Output of a DFT surrogate for known or invented materials (not calculations)

V3PdC2 (space group P63/mmc) by ML-DFT (r2SCAN) → vibrational free energy (100 K) 64.3 meV/atom
PdLa4O8 (space group Cmmm, No. 65) by ML-r2SCAN+U → vibrational free energy (100 K) 50.7 meV/atom
PdB (space group Cmcm) by ML-DFT (r2SCAN) → vibrational free energy (100 K) 59.6 meV/atom
copper germanium selenide (space group Imm2, No. 44) by ML-DFT (r2SCAN) → vibrational free energy (100 K) 21.6 meV/atom
SrInF5 (space group C2/c) by ML-DFT (r2SCAN) → vibrational free energy (100 K) 41.1 meV/atom
RuBa4H6 (space group R-3c, No. 167) by ML-DFT (r2SCAN) → vibrational free energy (100 K) 78.9 meV/atom
Np2YO6 (space group P-1, No. 2) by ML-r2SCAN+U → vibrational free energy (100 K) 56.0 meV/atom
AlTe4Pd2 (space group P6/mmm, No. 191) by ML-DFT (r2SCAN) → vibrational free energy (100 K) 16.0 meV/atom